Neural-network predictions:

With ML-r2SCAN, we obtain for orthorhombic Li₃AsSe₃(100) surface (space group Pna2₁, #33) a filled surface-state level above E_v of 0.186 eV.
With ML-r2SCAN, we obtain for the (11-20) surface of SrZn(CO3)2 (space group R-3) a filled surface-state level above E_v of 0.246 eV.